Rough figures, taken from calculations and perturbed at random

According to approximate HSE06, La on Al's site next to Ti on Al's site in corundum (Al2O3) has a binding energy associated with La_Al(0) + Ti_Al(-1) → La_Al–Ti_Al(-1) of 0.32 eV.
At the approximate HSE06 level, a nearest-neighbor pair of interstitial lithium and carbon at an arsenic site in zinc-blende GaAs shows a binding energy with pair and constituents neutral of 1.76 eV.
According to approximate r2SCAN, substitutional O on the Si sublattice diffusing with a Si vacancy in charge state 0 in 4H-SiC (unpaired electrons: 2) (remark: In r2SCAN the search met a form with two or more host atoms on other elements' sites, 5.6 eV under the path's top; The r2SCAN search in 96 sites also met a path whose top is at only about 6.6 eV; If the spin changes on the way, to 0 unpaired electrons, the barrier in r2SCAN could be as low as 5.44 eV; If the spin changes on the way, to 0 unpaired electrons, the barrier in HSE06 could be as low as 5.82 eV, or lower if opposite spins part; In r2SCAN, in the smaller cell, this record's own spin lies at only 6.23 eV at the highest saddle of the path with 0 unpaired electrons) has a migration barrier (within the (0 0 1) plane) of 7.59 eV.
According to approximate HSE06, substitutional Si on the Ga sublattice next to a missing Ga atom in wurtzite GaN (P63mc) has a binding energy of the 0 complex of 1.32 eV.
At the approximate HSE06 level, the interstitial N atom in the -3 charge state in monoclinic ZrO2 (remark: The r2SCAN search in 96 sites also met a path whose top is at only about 1.2 eV) shows an energy barrier for diffusion (excluding formation) (within the (1 0 0) plane) of 2.35 eV.
According to approximate HSE06, a Nb atom occupying a Sn site paired with a vacancy on the O site in rutile SnO2 has a binding energy with pair and constituents neutral of -0.21 eV.
At the approximate HSE06 level, In on Hf's site next to a vacancy of O in monoclinic HfO2 (P21/c) shows a pair binding energy at total charge +2 of 0.96 eV.
According to approximate r2SCAN, Al atom at an interstitial site in charge state +1 in HfSiO4 (zircon-type) has a hopping barrier for long-range diffusion (in all three dimensions) of 1.63 eV.
According to approximate HSE06, Al on Zr's site next to a vacancy of O in HfZrO4 (Pc) (an ordered alloy) has an energy of the -1/-3 transition above the valence band top of 5.31 eV.
At the approximate HSE06 level, a complex of N on the O sublattice and the Al_Ga substitutional defect at nearest-neighbour separation in beta-Ga2O3 (C2/m) (remark: Al_Ga–N_O(+4) has rearranged away from the named sites; the host may rearrange around Al_Ga–N_O(+4)) shows a binding energy (positive if they attract) (Al_Ga(0) + N_O(+4) → Al_Ga–N_O(+4)) of -0.26 eV.
According to approximate HSE06, S on the O sublattice next to one C atom in place of a host Si atom in alpha-quartz SiO2 (P3221) (remark: C_Si–S_O can rearrange into a lower defect) has a location of ε(+1/0) above the valence band edge of 1.93 eV.